Rh3Ni2Ga3Zn6Zr3 (I4mm, No. 107) | ML-r2SCAN | states at the Fermi level: 0.456 per eV per atom
Ta2PbS7 (P2_1/m, No. 11) | ML-r²SCAN+rVV10 | states at the Fermi level: 0.124 per eV per atom
Nb3Zn5N8 (R-3m, No. 166) | ML-r2SCAN | states at the Fermi level: 0.202 per eV per atom
Al2NiMn2B2 (P2/m, No. 10) | ML-r2SCAN | states at the Fermi level: 0.337 per eV per atom